{"formula": "Ag2 Cs6 O9 S1 Zn2", "sg": "Immm, #71", "xc": "ML-HSE06 hybrid DFT", "estimated band gap [eV]": 2.97}
{"formula": "CeTiO4", "sg": "P2/c", "xc": "ML-HSE06 hybrid DFT", "estimated band gap [eV]": 3.43}
{"formula": "As1 O4 Pt1 Th2", "sg": "P4/nmm, #129", "xc": "ML-HSE06 hybrid DFT", "estimated band gap [eV]": 0.00}
{"formula": "O8 Pb2 W3", "sg": "P63mc, #186", "xc": "ML-HSE06 hybrid DFT", "estimated band gap [eV]": 2.11}
{"formula": "C8H6P2Te4", "sg": "Imm2, #44", "xc": "ML-HSE06 hybrid DFT", "estimated band gap [eV]": 1.49}
{"formula": "Ba5 Ge1 N2", "sg": "Immm, #71", "xc": "ML-HSE06 hybrid DFT", "estimated band gap [eV]": 0.00}
{"formula": "K2AgAuO4", "sg": "Amm2", "xc": "an ML model of an optimally tuned hybrid", "estimated band gap [eV]": 3.37}
{"formula": "Sr2MgCu3F12", "sg": "Pnnm", "xc": "ML-HSE06 hybrid DFT", "estimated band gap [eV]": 5.01}
{"formula": "Ca4 O12 Sc1 V3", "sg": "I4/mmm, #139", "xc": "ML-HSE06 hybrid DFT", "estimated band gap [eV]": 1.75}
{"formula": "NiGeTe", "sg": "P21/c", "xc": "ML-HSE06 hybrid DFT", "estimated band gap [eV]": 0.00}
{"formula": "Mg2SbN", "sg": "R-3m", "xc": "ML-HSE06 hybrid DFT", "estimated band gap [eV]": 0.00}
{"formula": "Bi1 La1 O8 V2", "sg": "P-1, #2", "xc": "ML-HSE06 hybrid DFT", "estimated band gap [eV]": 4.03}
{"formula": "B1 Be2 Cu1 S4", "sg": "P-1, #2", "xc": "ML-HSE06 hybrid DFT", "estimated band gap [eV]": 3.23}
{"formula": "K12 Rb2 Se7", "sg": "R-3, #148", "xc": "ML-HSE06 hybrid DFT", "estimated band gap [eV]": 2.76}
{"formula": "Lu1 O6 Ta1 Ti1", "sg": "P-31c, #163", "xc": "ML-HSE06 hybrid DFT", "estimated band gap [eV]": 5.03}
{"formula": "Bi3 Ga1 In3 Sm1 Te2", "sg": "R-3m, #166", "xc": "ML-HSE06 hybrid DFT", "remark": "4f levels left out", "estimated band gap [eV]": 0.00}
{"formula": "NiMg3Pt12", "sg": "P4/mmm", "xc": "ML-HSE06 hybrid DFT", "estimated band gap [eV]": 0.00}
{"formula": "Al1 F8 K1 Sn2", "sg": "P-1, #2", "xc": "ML-HSE06 hybrid DFT", "estimated band gap [eV]": 4.97}
{"formula": "S1 Te1", "sg": "Pmmn, #59", "xc": "ML-HSE06 hybrid DFT", "estimated band gap [eV]": 0.09}
{"formula": "K4La3HoP6S20", "sg": "C2/m", "xc": "ML-HSE06 hybrid DFT", "remark": "4f levels left out", "estimated band gap [eV]": 3.56}
{"formula": "Co1 H1 Se2", "sg": "R-3m, #166", "xc": "ML-HSE06 hybrid DFT", "estimated band gap [eV]": 1.07}
{"formula": "Cl6 Ge1 Tl1 V1", "sg": "P312, #149", "xc": "ML-HSE06 hybrid DFT", "estimated band gap [eV]": 1.81}
{"formula": "As3 Be1 Lu1 Ni1", "sg": "C2/c, #15", "xc": "ML-HSE06 hybrid DFT", "estimated band gap [eV]": 0.00}
{"formula": "In1 Mg1 Na1 Te3", "sg": "C2221, #20", "xc": "ML-HSE06+D3", "estimated band gap [eV]": 2.26}
{"formula": "K2 Mg1 Se4 Sn1", "sg": "I-42m, #121", "xc": "ML-DD-r2SCANH with spin-orbit coupling", "estimated band gap [eV]": 3.58}
{"formula": "O12 Pu3 Rb2 Zn1", "sg": "P-1, #2", "xc": "ML-HSE06 hybrid DFT", "estimated band gap [eV]": 2.58}
{"formula": "Al1 Ba2 Bi1 O6", "sg": "P63mc, #186", "xc": "ML-evGW0", "estimated band gap [eV]": 2.87}
{"formula": "Al1 Ba8 O16 Sc1 Ti2", "sg": "P21/m, #11", "xc": "ML-HSE06 hybrid DFT", "estimated band gap [eV]": 3.21}
{"formula": "As1 P1 Si2", "sg": "R3m, #160", "xc": "ML-HSE06 hybrid DFT", "estimated band gap [eV]": 1.08}
{"formula": "K4 Se1 Te2 Zn1", "sg": "P-1, #2", "xc": "ML-HSE06 hybrid DFT", "estimated band gap [eV]": 2.72}
{"formula": "Bi4 Cd1 S7", "sg": "P-3m1, #164", "xc": "ML-G0W0 with spin-orbit coupling", "estimated band gap [eV]": 1.07}
{"formula": "Al6 Ir2 Os1", "sg": "C222, #21", "xc": "ML-HSE06 hybrid DFT", "estimated band gap [eV]": 0.84}